ML estimates for possibly hypothetical materials:

## hexagonal ZnS (P63mc, No. 186), (11-20) surface, from the bulk band edges
ML-HSE06 hybrid DFT results
VBM depth below vacuum: 6.75 eV